# Properties predicted by machine learning for known or invented materials (not first-principles results)

ML-r2SCAN+U+rVV10 gives C4H6CuO6 (P21/c) (remark: without LO-TO splitting) a highest Γ-point phonon frequency of 3263 cm-1.
ML-r2SCAN+U predicts that monoclinic VWSe₂₂O₄₈ (Cc, no. 9) (remark: without LO-TO splitting) has a highest Γ-point phonon frequency of 979 cm-1.
ML-r2SCAN+U gives monoclinic ZnAsO(IrO₄) (C2/c, no. 15) (remark: without LO-TO splitting) a highest Γ-point phonon frequency of 852 cm-1.
ML-r2SCAN meta-GGA predicts that rhombohedral RbPO₃ (R3̄c, no. 167) (remark: without LO-TO splitting) has a highest Γ-point phonon frequency of 1265 cm-1.
ML-r2SCAN meta-GGA gives trigonal ZnPdF₆ (P3̄1c, no. 163) (remark: without LO-TO splitting) a highest Γ-point phonon frequency of 621 cm-1.
ML-r2SCAN meta-GGA gives monoclinic Ca₂LaRuO₆ (Cc, no. 9) (remark: without LO-TO splitting) a highest Γ-point phonon frequency of 723 cm-1.
ML-r2SCAN meta-GGA predicts that monoclinic Ca₃Al₈ZrO₁₆ (Cm, no. 8) (remark: without LO-TO splitting) has a highest Γ-point phonon frequency of 886 cm-1.
ML-r2SCAN+U predicts that monoclinic RbCr(Si₂O₄)₂·2H₂O (C2/m, no. 12) (remark: without LO-TO splitting) has a highest Γ-point phonon frequency of 3362 cm-1.
ML-r2SCAN meta-GGA gives orthorhombic ZnHfYS₄ (Imma, no. 74) (remark: without LO-TO splitting) a highest Γ-point phonon frequency of 345 cm-1.
ML-r2SCAN meta-GGA predicts that monoclinic SrNbO₂N (Cc, no. 9) (remark: without LO-TO splitting) has a highest Γ-point phonon frequency of 963 cm-1.
ML-r2SCAN meta-GGA gives scheelite-type NdTaO₄ (remark: without LO-TO splitting) a highest Γ-point phonon frequency of 823 cm-1.
ML-r2SCAN+U predicts that orthorhombic BaCa₄CoTe₃F₁₈ (P2₁2₁2, no. 18) (remark: without LO-TO splitting) has a highest Γ-point phonon frequency of 543 cm-1.
ML-r2SCAN meta-GGA predicts that rhombohedral Sr₃PbS₄ (R3̄m, no. 166) (remark: without LO-TO splitting) has a highest Γ-point phonon frequency of 250 cm-1.
ML-r2SCAN meta-GGA gives monoclinic MnFe₂F₈ (P2₁/c, no. 14) (remark: without LO-TO splitting) a highest Γ-point phonon frequency of 617 cm-1.
ML-r2SCAN+U+rVV10 predicts that monoclinic MoF₄ (P2₁/c, no. 14) (remark: without LO-TO splitting) has a highest Γ-point phonon frequency of 705 cm-1.
ML-r2SCAN+U gives orthorhombic SrMnF₄ (Cmc2₁, no. 36) (remark: without LO-TO splitting) a highest Γ-point phonon frequency of 457 cm-1.
ML-r2SCAN meta-GGA predicts that cubic SrMgGa (P2₁3, no. 198) (remark: without LO-TO splitting) has a highest Γ-point phonon frequency of 248 cm-1.
ML-PBEsol+U gives monoclinic SrAg₂NiF₆ (P2₁/c, no. 14) (remark: without LO-TO splitting) a highest Γ-point phonon frequency of 441 cm-1.
ML-r2SCANh predicts that monoclinic ErSiBO₅ (P2₁/c, no. 14) (remark: without LO-TO splitting) has a highest Γ-point phonon frequency of 1206 cm-1.
ML-r2SCAN meta-GGA gives trigonal BaZnO₂ (P3₁21, no. 152) (remark: without LO-TO splitting) a highest Γ-point phonon frequency of 630 cm-1.
ML-HSE06 hybrid DFT gives triclinic Sr₈In₇FeO₂₀ (P1̄, no. 2) (remark: without LO-TO splitting) a highest Γ-point phonon frequency of 655 cm-1.
ML-r2SCAN meta-GGA predicts that orthorhombic LiPbON (Pca2₁, no. 29) (remark: without LO-TO splitting) has a highest Γ-point phonon frequency of 664 cm-1.
ML-r2SCAN meta-GGA gives Sn2IF3 (C2221) (remark: without LO-TO splitting) a highest Γ-point phonon frequency of 410 cm-1.
ML-r2SCAN+rVV10 predicts that monoclinic Ba₂SnTe₃ (C2/c, no. 15) (remark: without LO-TO splitting) has a highest Γ-point phonon frequency of 130 cm-1.
ML-r2SCANh gives Mg3ZnSi3As6Se (R3) (remark: without LO-TO splitting) a highest Γ-point phonon frequency of 402 cm-1.
ML-r2SCAN meta-GGA gives triclinic Rb₃Cu₅O₄ (P1̄, no. 2) (remark: without LO-TO splitting) a highest Γ-point phonon frequency of 682 cm-1.
ML-r2SCAN meta-GGA predicts that monoclinic HfP₂O₆ (P2₁, no. 4) (remark: without LO-TO splitting) has a highest Γ-point phonon frequency of 1225 cm-1.
ML-HSE06 hybrid DFT gives tetragonal CsZn₂GaS₄ (I4̄2m, no. 121) (remark: without LO-TO splitting) a highest Γ-point phonon frequency of 371 cm-1.
ML-r2SCAN meta-GGA gives Mg(VO3)2 (Pa-3) (remark: without LO-TO splitting) a highest Γ-point phonon frequency of 1024 cm-1.
ML-r2SCAN+U gives monoclinic Na₃Co₂SbH₆ (C2/m, no. 12) (remark: without LO-TO splitting) a highest Γ-point phonon frequency of 1696 cm-1.
ML-DFT (PBEsol) gives monoclinic K₂Na₂HfNp₂PtO₄ (C2/m, no. 12) (remark: without LO-TO splitting) a highest Γ-point phonon frequency of 565 cm-1.
ML-r2SCAN+U predicts that monoclinic KFePaO₅ (C2/c, no. 15) (remark: without LO-TO splitting) has a highest Γ-point phonon frequency of 780 cm-1.